Predictions of a model fitted to DFT.

Formula	Space group	Method	Shear modulus [GPa]
PSe2	C2/c	ML-r2SCAN+U	7.5
NbTa3CuNa3O12	R3	ML-r2SCAN	75
chromium cobalt boride Cr3CoB5	P-62c	ML-r2SCAN	202
SnCu2Nb2Te5S	P3m1	ML-r2SCAN+rVV10	25.9
In32BP31	P-3m1	ML-r2SCAN+rVV10	29.4
calcium lanthanum telluride CaLa2Te4	P2/m	ML-r2SCAN+rVV10	19.0
palladium copper antimonide PdCu2Sb2	P1	ML-r2SCAN	27.2
Sr2RuGePt	P4/mmm	ML-r2SCAN	33.9
Hf2Sc15In7N15	Cmm2	ML-r2SCAN	76
In-Al-Sn compound InAlSn	R3m	ML-r2SCAN	13.5
Rh-Al compound Rh24Al5	I-43m	ML-r2SCAN	99
calcium rhenium silicide CaRe6Si4	P-6m2	ML-r2SCAN	117